Surrogate-model predictions

| Formula | Theory | Remark | W$_{sep}$ [J m-2] |
|---|---|---|---|
| cubic ZnSe(110)/cubic BP(110) junction | ML-estimated r²SCAN+rVV10 | - | 0.92 |
| rhombohedral NaRhO$_{2}$(0001)/hexagonal K$_{3}$Bi(10$\bar{1}$0) junction | ML-estimated r²SCAN+rVV10 | - | 1.03 |
| Ta(110) on a CaTiO$_{3}$(100) substrate | ML-estimated r²SCAN+rVV10 | this method failed a lab check: a work of adhesion's change between two substrates | 2.12 |
| tetragonal PdHg(111)/rhombohedral ZnTiO$_{3}$(0001) junction | ML-estimated r²SCAN+rVV10 | this method failed a lab check: work of separation | 0.97 |
| P6/mmm YCu5(10-10) on Fm-3m MgSe(100) | ML-estimated r²SCAN+rVV10 | this method failed a lab check: work of separation | 1.21 |
| orthorhombic GaO$_{2}$H(100)/tetragonal PbBrF(001) junction | ML-estimated r²SCAN+rVV10 | - | 0.22 |
| cubic LaSb(100)/monoclinic HfS$_{3}$(001) junction | ML-estimated r²SCAN+rVV10 | this method failed a lab check: work of separation | 0.51 |
| cubic TbZn(110)/cubic NiAl(111) junction | ML-estimated r²SCAN+rVV10 | - | 3.16 |
| cubic Nb$_{3}$Ge(110)/cubic Au(111) junction | ML-estimated r²SCAN+rVV10 | - | 3.78 |
| cubic Rb$_{2}$TeCl$_{6}$(100)/orthorhombic Ba$_{2}$ZnSb$_{2}$(010) junction | ML-estimated r²SCAN+rVV10 | - | 0.31 |
| Immm V3B4(001) on I4/m Ba2CaWO6(001) | ML-estimated r²SCAN+rVV10 | this method failed a lab check: work of separation | 3.94 |
| Fm-3m Au(110) on P21/m TaSe3(001) | ML-estimated r²SCAN+rVV10 | - | 1.08 |
| Pm-3m Ba3SnO(100) on Fm-3m Rh2P(100) | ML-estimated r²SCAN+rVV10 | - | 2.69 |
| hexagonal AuSn(10$\bar{1}$1)/tetragonal TeO$_{2}$(101) junction | ML-estimated r²SCAN+rVV10 | this method failed a lab check: work of separation | 0.63 |
| tetragonal IrO$_{2}$(100)/hexagonal Ti$_{2}$AlN(0001) junction | ML-estimated r²SCAN+rVV10 | - | 6.57 |
| monoclinic Pt$_{3}$Si(11$\bar{1}$)/tetragonal CuInS$_{2}$(103) junction | ML-estimated r²SCAN+rVV10 | this method failed a lab check: work of separation | 1.72 |